These calculated values have been blurred a little, so none is exact

At the approximate HSE06 level, Cl on O's site next to Zn on Al's site in α-Al2O3 (R-3c) shows a ε(+2/+1) above the valence band maximum of 0.84 eV.